A fitted model's guesses for possibly hypothetical materials (not calculations)

Sr3Y2Si5Ge3As2S25 in P4/n
functional: ML-r²SCAN
electronic permittivity: 5.5

O-terminated diamond(100) contacted by ZrNi2Si2
functional: ML-r2SCAN with HSE06 band edges
remark: this method failed a lab check
electron barrier: 3.1 eV